Surrogate-model predictions

Task: estimate the ML-estimated HSE06 result for the 1NN complex of one Fe atom in place of a host Ga atom with Y on the Ga sublattice in wurtzite GaN.
Answer: binding energy evaluated at the valence band's top 0.13 eV

Q: What does ML-HSE06 give for W at a Ga site beside Te in place of one As atom in ZB GaAs?
A: The binding energy (positive if they attract) (Te_As(+1) + W_Ga(+1) → Te_As–W_Ga(+2)) is -0.07 eV.

Q: What does ML-predicted HSE06 give for a Mn_i interstitial paired with a Na atom at an interstitial site in silicon?
A: The pair binding energy (Mn_i(0) + Na_i(+1) → Mn_i–Na_i(+1)) is 0.26 eV.

Q: What does ML-predicted HSE06 give for a single N atom replacing O adjacent to a single Br atom replacing O in rutile TiO2?
A: The E_B (neutral) is 2.28 eV.